Wherever a method is named below, the value is a machine-learned estimate of what it would give, not a calculation or measurement. Some random noise has been added.

When an interface holding 8.3 atoms/nm² of N between CuPd(110) and In2O3(110) (bixbyite structure) (remark: this method failed a lab check: a work of adhesion's change between two substrates) is treated with ML-r2SCAN+rVV10, the relaxed work of separation is 0.6 J/m^2.
For reference, the ML-HSE06 binding energy (positive if they attract) (between neutral defects) for the ruthenium-tantalum pair (RuSi–TaSi) in zinc-blende Si0.5Ge0.5 (#216, compositionally ordered alloy) is 1.5 eV.
In the case of an interface between Os and Ge(001) containing Zr at an interstitial site (remark: an idealized interface), the dopant segregation energy from ML-r2SCAN is about -3.4 eV.
What does ML-r2SCAN give for the interfacial segregation energy (energy at the preferred interface site, taking the semiconductor interior as zero) of the H interstitial at the buried interface of CaBi2-covered SiGe(001) (remark: an idealized interface)? -1.2 eV.
With exchange and correlation described by ML-HSE06, the binding energy E_b (energy released on pairing) for neutral defects for a gold dopant on a silicon site paired with an oxygen self-interstitial (Au_{Si}–Oᵢ) in zirconium orthosilicate (ZrSiO₄) (#141) is 1.10 eV.
Question: For the Nb_i defect attached to a vacancy decorated with two Te on adjacent substitutional sites in diamond-cubic Ge (Fd-3m) (remark: all defects neutral), what is the interstitial-to-cluster binding energy in ML-HSE06? Answer: 2.07 eV.
[ML-r2SCAN] The dopant segregation energy (positive if the dopant prefers the semiconductor interior to every interface site) for the TaMoN/Ge(001) interface with interstitial H (remark: an idealized interface) is -1.32 eV.
Within the ML-r2SCAN approximation, the impurity-modified work of separation for CuAu(101) in contact with TaC(001) (rock salt type) across an interface containing S impurities at 1.0e15 cm⁻² (remark: not checked against measurements) takes the value 0.9 J/m^2.
Result for the Bi(0001)/ThO2(111) (fluorite type) stack with Cl at a coverage of 0.57 ML between the layers (remark: this method failed a lab check: a work of adhesion's change between two substrates), ML-r2SCAN+rVV10 level, work of separation (relaxed, with the impurity staying on whichever surface gives the lower energy): 0.3 J/m^2.
Within ML-HSE06, the binding energy (positive if they attract) (between neutral defects) for Sr on Ga's site next to interstitial Na in zinc-blende GaSb (F-43m) comes to about 1.5 eV.
